Predictions of a model fitted to DFT for possibly hypothetical materials (not first-principles results).

ML-r2SCAN+rVV10 with HSE06 band edges predicts that a native palladium interstitial in rhombohedral palladium disulfide [R-3m] (remark: further charges may be stable) has a donor level (+/0) above Ev of 0.69 eV.